tetragonal SbNpMoO6 in P4_2nm by ML-HSE06 → estimated electronic band gap 1.6 eV
orthorhombic Ni6H10N2O4 in Ibam by ML-HSE06 → estimated electronic band gap 2.8 eV
monoclinic Si2SeS3 in P2_1 by ML-HSE06 → estimated electronic band gap 3.8 eV
monoclinic La2IrGa3 in Cm by ML-HSE06 → estimated electronic band gap 0.0 eV